1. Au3 C4 Nb3 Ta3 [I4/mcm]: ML-r2SCAN modulus of rigidity (G) 97 GPa
2. Rh (111) contact to monolayer WSSe (S side down): ML-r2SCAN+rVV10 unrelaxed W_sep 1.43 J/m^2
3. B1 K2 N2 O4 Sc3 [R-3m]: ML-r2SCAN high-frequency dielectric constant ε_∞ (r2SCAN) 4.07
4. film of SnO2 (110) [P42/mnm] on MgO2H2 (0001) [P-3m1], coincidence cell 2: ML-r2SCAN+rVV10 (remark: this method failed a lab check) W_sep 0.41 J/m^2
5. F2 H2 O4 Si3 [I-42m]: ML-r2SCAN+rVV10 low-frequency dielectric constant 3.62
6. amorphous H90Zr10 oxynitride with 30% N: ML-r2SCAN+rVV10 (remark: a learned potential made the glass) density 3.72 g cm⁻³
7. Sc3Zn4Sn2GePt2 [Cmcm]: ML-r2SCAN average linear thermal expansion coefficient at 300 K 13.7 ×10⁻⁶ K⁻¹
8. Ti5Ir [Cmmm], (010) surface: ML-r2SCAN+D4 workfunction 4.21 eV
9. ZrNiAl [P-62m], (10-13) surface: ML-BEEF-vdW, on RPBE's structures E_ads(H) from BEEF-vdW -0.93 eV
10. Bi2 Lu2 O13 Si3 Sr1 [P42/nmc]: ML-r2SCAN low-frequency dielectric constant 21.2
11. Ge1 O6 Pa1 V1 [P42nm]: ML-r2SCAN+U (remark: without LO-TO splitting) maximum zone-center phonon frequency (no LO-TO splitting) 776 cm^-1
12. LaMoSbO6 [P-421m]: ML-HSE06 estimated electronic band gap 3.90 eV
13. Ba6 Cl3 Ga3 Ni1 S10 [P-1]: ML-r2SCAN+rVV10 effective mass of holes 11.2 m_0
14. As1 H2 Na12 O12 P1 [P41]: ML-r2SCAN+U (remark: without LO-TO splitting) maximum zone-center phonon frequency (no LO-TO splitting) 2567 cm^-1
15. film of NbO (110) [Pm-3m] on SrTiO3 (110) [Pm-3m]: ML-r2SCAN+rVV10 (remark: this method failed a lab check) W_sep 1.88 J/m^2
16. B2 C2 Pt1 [I4/mcm]: ML-HSEsol ΔE_f 0.11 eV/atom